Source of all values: a machine-learned model estimating the named method's output, not calculations or measurements. Some random noise has been added.

Based on ML-HSE06, the binding energy (positive if they attract) (between neutral defects) for the Sb_S–As_S pair in 2H-MoS2 is estimated at 0.3 eV.
The binding energy (positive if they attract) (between neutral defects) for a Ni dopant on a Ge site complexed with interstitial Al in zinc-blende Si0.5Ge0.5 (an ordered alloy), according to ML-HSE06, is 2.52 eV.
For W(110) deposited over S at 11.2 atoms per nm² on V2C(111) (ζ-Fe2N structure) (remark: not checked against measurements), ML-r2SCAN gives the relaxed work of separation (impurity left on the energetically preferred surface) as 1.7 J m-2.
Here the binding energy of the complex (positive if bound) for neutral defects for Cr replacing Si next to Nb in an interstitial position in zinc-blende Si0.5Ge0.5 (ordered alloy structure) is given by ML-HSE06 as 2.9 eV.
We consider the Zn-Cr pair (Zn_{Ge}–Cr_{Ge}) in α-Ge, for which the ML-HSE06 binding energy Eb (neutral defects, isolated defects minus complex) is about 0.04 eV.
For W at an interstitial site at the boundary between Si(110) and a film of TaRh3 (relaxed from COD 1537859) (remark: an idealized interface), the ML-r2SCAN interface segregation energy is -2.2 eV.
Method: ML-r2SCAN; property: segregation energy per atom (most stable interface position minus a position inside the semiconductor); structure: an interstitial Ti atom at the Si(001) face beneath a layer of TiB (relaxed from COD 9008946) (remark: an idealized interface); value: about -2.5 eV.
The predicted interfacial work of separation for Nb(110) on SrO-ended SrTiO3(001) (cubic perovskite structure) with an amount of O equivalent to 0.60 ML trapped beneath the film (remark: not checked against measurements), using ML-r2SCAN, is 0.7 J m-2.
The ML-r2SCAN data give the interface segregation energy (referenced to the dopant inside the semiconductor, negative if the best interface site attracts it) for La (fcc) on SiGe(110) with an interstitial B atom at the interface (remark: an idealized interface) as -3.80 eV.
